ML estimates for possibly hypothetical materials (not calculations)

BaGa$_2$O$_4$ (P6$_3$22, hexagonal)
functional: ML-r2SCAN shifted to the HSE06 gap
direct absorption coefficient at 589 nm: 0.0 per μm

Ba3AlO3NHF (P212121, No. 19)
functional: ML-r2SCAN+rVV10
energy distance from the lowest conduction band to the next: 0.03 eV

SrCN2 (P63/mmc)
functional: ML-HSE06 hybrid DFT
n$_{max}$ − n$_{min}$: 0.357

C$_2$Cu(CrO$_4$)$_2$ (C2/m, monoclinic)
functional: ML-r2SCAN shifted to the HSE06 gap
estimated optical absorption onset relative to E$_g$: 0.113 eV

InCuZnGa (Pmmm)
functional: ML-r2SCAN meta-GGA
bulk modulus: 77 GPa

Cu6SnGa (Pmm2)
functional: ML-r2SCAN meta-GGA
elastic constant C$_{12}$: 101 GPa

CsPaS$_3$ (Pm$\bar{3}$m, cubic)
functional: ML-r2SCAN+rVV10 shifted to the HSE06 gap
direct absorption coefficient at 589 nm: 4.9 per μm

vacancy-ordered layered perovskite Cs$_3$Bi$_2$Br$_9$
functional: ML-r2SCAN+rVV10 shifted to the HSE06 gap
double refraction at long wavelengths: 0.0053

Sr$_3$Rh$_4$Si$_{16}$ (I4/mmm, tetragonal)
functional: ML-r2SCAN meta-GGA
reflectance at the dip: 46.6 %

FrIBr2 (R-3m)
functional: ML-r2SCAN+rVV10
SOC-corrected cohesive energy: 2.29 eV per atom

MnSe2 (P42/mnm)
functional: ML-r2SCAN meta-GGA
electrical resistivity times electron MFP: 30.8 ×10⁻¹⁶ Ω m²

Sr$_5$H$_9$P$_2$KO$_6$ (P$\bar{1}$, triclinic)
functional: ML-r2SCAN + spin-orbit coupling
r2SCAN gap with SOC: 4.30 eV